C2 Ga3 Mn6 N1 in C2/m, #12, point defect V_N (q = 0), N-rich limit
functional: ML-r2SCAN meta-GGA
E_f: 1.56 eV

CdBeSe2 (cadmium beryllium selenide) in I-42d, #122, point defect V_Se (q = 0), Se-rich limit
functional: ML-r²SCAN+rVV10
E_f: 3.24 eV

K2RuO4 (potassium ruthenium oxide) in Pnma, #62, point defect V_K (q = 0), K-rich limit
functional: ML-r2SCAN meta-GGA
E_f: 3.49 eV

Ag4 Br2 Cl1 Cs2 F3 in I41/a, #88, point defect V_Br (q = 0), Br-rich limit
functional: ML-r²SCAN+rVV10
E_f: 2.65 eV

Mg2Ga2O3 in P-3m1, neutral O vacancy, O-rich
functional: ML-r2SCAN meta-GGA
E_f: 5.34 eV

Hf1 O12 Sc4 Si2 in P1, #1, point defect V_O (q = 0), O-rich limit
functional: ML-r2SCAN meta-GGA
E_f: 6.19 eV

Ca2Bi2Se5 (calcium bismuth selenide) in P-3m1, #164, point defect V_Se (q = 0), Se-rich limit
functional: ML-r2SCAN meta-GGA
E_f: 2.23 eV

NaVN2 (sodium vanadium nitride) in Pbca, #61, point defect Vac_N (q = 0), N-rich limit
functional: ML-r2SCAN meta-GGA
E_f: 2.49 eV

La3CdAlS7 (lanthanum cadmium aluminum sulfide) in P63, #173, point defect V_Cd (q = 0), Cd-rich limit
functional: ML-r2SCAN meta-GGA
E_f: 3.16 eV

intermetallic Ba2Ta3Cu4Pd3 in P3m1, #156, point defect V_Ba (q = 0), Ba-rich limit
functional: ML-r2SCAN meta-GGA
E_f: 1.94 eV

AgTi2S4 (silver titanium sulfide) in Fd-3m, #227, point defect V_Ag (q = 0), Ag-rich limit
functional: ML-r2SCAN meta-GGA
E_f: 0.57 eV

ScNiGa2 in Cmcm, neutral Sc vacancy, Sc-rich
functional: ML-r2SCAN meta-GGA
E_f: 3.32 eV

LaBiZnO4 (lanthanum bismuth zinc oxide) in Pca21, #29, point defect V_La (q = 0), La-rich limit
functional: ML-r²SCAN+rVV10
E_f: 11.66 eV

Pr4UN5 (praseodymium uranium nitride) in I4/m, #87, point defect V_N (q = 0), N-rich limit
functional: ML-r2SCAN meta-GGA
E_f: 3.76 eV

intermetallic VPdPt in Cmcm, #63, point defect Vac_V (q = 0), V-rich limit
functional: ML-r2SCAN meta-GGA
E_f: 2.60 eV

Nb2Ni3Zn in Amm2, neutral Zn vacancy, Zn-rich
functional: ML-r2SCAN meta-GGA
E_f: 2.13 eV

intermetallic YPdSn in Pnma, #62, point defect V_Pd (q = 0), Pd-rich limit
functional: ML-r2SCAN meta-GGA
E_f: 2.09 eV

intermetallic Sr2NiIn2 in C2/m, #12, point defect V_Sr (q = 0), Sr-rich limit
functional: ML-r2SCAN meta-GGA
E_f: 2.06 eV

intermetallic LaAuSn in Pnma, #62, point defect V_Au (q = 0), Au-rich limit
functional: ML-r2SCAN meta-GGA
E_f: 1.52 eV

Pd7SnP2 (palladium tin phosphide) in I4/mmm, #139, point defect V_P (q = 0), P-rich limit
functional: ML-r2SCAN meta-GGA
E_f: 1.72 eV

MnZr3N4 (manganese zirconium nitride) in Pm-3m, #221, point defect V_N (q = 0), N-rich limit
functional: ML-r2SCAN meta-GGA
E_f: 2.78 eV

benitoite-type BaSi4O9, point defect V_O (q = 0), O-rich limit
functional: ML-r2SCAN meta-GGA
E_f: 6.00 eV

MnHfO4 (manganese hafnium oxide) in P2/c, #13, point defect V_O (q = 0), O-rich limit
functional: ML-r2SCAN meta-GGA
E_f: 3.13 eV

FeAlTeO6 in P321, neutral O vacancy, O-rich
functional: ML-r²SCAN+rVV10
E_f: 3.22 eV

KInSe2 (potassium indium selenide) in I4/mcm, #140, point defect V_Se (q = 0), Se-rich limit
functional: ML-r²SCAN+rVV10
E_f: 2.65 eV

Pr3Al5O12 (praseodymium aluminum oxide) in Ia-3d, #230, point defect V_Al (q = 0), Al-rich limit
functional: ML-r2SCAN meta-GGA
E_f: 12.00 eV

Sr2AcBiO6 (strontium actinium bismuth oxide) in P21/c, #14, point defect V_O (q = 0), O-rich limit
functional: ML-r²SCAN+rVV10
E_f: 2.66 eV

Ge15 O32 Te1 in C2, #5, point defect V_Te (q = 0), Te-rich limit
functional: ML-r2SCAN meta-GGA
E_f: 3.59 eV

Cd1 Cu2 Ge1 Se4 in Pc, #7, point defect V_Ge (q = 0), Ge-rich limit
functional: ML-r²SCAN+rVV10
E_f: 2.58 eV

intermetallic Ti2Rh2In3 in R-3m, #166, point defect V_Rh (q = 0), Rh-rich limit
functional: ML-r2SCAN meta-GGA
E_f: 2.12 eV

Ta2ReS6 in Fm-3, neutral S vacancy, S-rich
functional: ML-r2SCAN meta-GGA
E_f: 2.78 eV

IrTaNbO7 (iridium tantalum niobium oxide) in R3m, #160, point defect V_Ir (q = 0), Ir-rich limit
functional: ML-r2SCAN meta-GGA
E_f: 3.39 eV